Surrogate-model predictions

bcc W(111) grown on tetragonal Hf₅Te₄(100) | ML-predicted r²SCAN+rVV10 | separation work 2.79 J m⁻²
monoclinic CuAl(001) grown on cubic LaMg₂(100) | ML-predicted r²SCAN+rVV10 | separation work 2.81 J m⁻²
Os(0001)/ZrO₂(210) (polar orthorhombic hafnia structure) interface | ML-predicted r²SCAN+rVV10 (remark: this method failed a lab check: a work of adhesion's change between two substrates) | ideal work of separation (W_sep) 1.93 J m⁻²
C15 YRh₂(110) grown on cubic Ba₃SnO(110) | ML-predicted r²SCAN+rVV10 | separation work 1.79 J m⁻²